Neural-network predictions for possibly hypothetical materials (not first-principles results):

At the ML-r²SCAN+U level, MnNbO4 [Pm] shows a shear modulus of elasticity of 61 GPa.
According to ML-r2SCAN meta-GGA, ScHf3Ge4 [I4mm] has a shear modulus of elasticity of 61 GPa.
At the ML-r2SCAN meta-GGA level, MnGa2S4 [I-4] shows a shear modulus of elasticity of 24 GPa.
At the ML-r2SCAN meta-GGA level, Hf20Si2H6S3 [I-4m2] shows a shear modulus of elasticity of 68 GPa.